{"compound": "C solute in Mo at 550 K", "method": "ML-r2SCAN", "grain boundary segregation free energy [eV]": -2.27}
{"compound": "In in Co at 750 K", "method": "ML-r2SCAN", "grain boundary segregation free energy [eV]": -0.68}